Values estimated by a neural network for real and hypothetical materials:

With ML-r²SCAN+rVV10, we obtain for amorphous 87Al2O3–13Ga2O3 (mol%) (remark: a learned potential made the glass) a density of 3.47 g/cm³.

Calculations on amorphous 89Nb2O5–11Sc2O3 (mol%) with ML-r²SCAN+rVV10 (remark: a learned potential made the glass) yield a density of 4.21 g/cm³.